ThSe (100) [Fm-3m] contact on MgO (100) [Fm-3m]; ML-r²SCAN+rVV10 with HSE06 band edges (remark: this method failed a lab check); n-type barrier height 2.3 eV
Hf5Ge3 (10-10) [P63/mcm] contact on CaF2 (111) [Fm-3m]; ML-r²SCAN+rVV10 with HSE06 band edges (remark: this method failed a lab check); n-type barrier height 2.1 eV
Zr3Te (100) [I-4] contact on Ba5Nb4O15 (0001) [P-3m1]; ML-r²SCAN+rVV10 with HSE06 band edges (remark: this method failed a lab check); n-type barrier height 0.4 eV
Pm-3m ZrRu(110) on I4/mmm BaO2(001); ML-r²SCAN+rVV10 with HSE06 band edges (remark: this method failed a lab check); n-type barrier height 2.3 eV
P21/m HfTe3(001) on R-3m Bi2GeTe4(0001); ML-r²SCAN+rVV10 with HSE06 band edges (remark: this method failed a lab check); n-type barrier height 0.1 eV
ZrSi2 (021) [Cmcm] contact on ZnP2 (001) [P43212]; ML-r²SCAN+rVV10 with HSE06 band edges (remark: this method failed a lab check); n-type barrier height 0.9 eV
NiSb (0001) [P63/mmc] contact on Al2O3 (100) [C2/m]; ML-r²SCAN+rVV10 with HSE06 band edges (remark: this method failed a lab check); n-type barrier height 2.1 eV
Pd (110) [Fm-3m] contact on ZnGa2O4 (100) [Fd-3m]; ML-r²SCAN+rVV10 with HSE06 band edges (remark: this method failed a lab check); n-type barrier height 1.1 eV